| crystal | symmetry | theory | incompressibility [GPa] |
|---|---|---|---|
| trinickel silicide (Ni3Si) | P6_3/mmc, hexagonal | ML-r²SCAN | 234 |
| LuSr23Ba8O32 | P4/mmm, tetragonal | ML-r²SCAN | 87 |
| InY3Se2 | Immm, orthorhombic | ML-r2SCAN+rVV10 | 71 |
| Ir2Y2La3 | C2/m, monoclinic | ML-r²SCAN | 48.3 |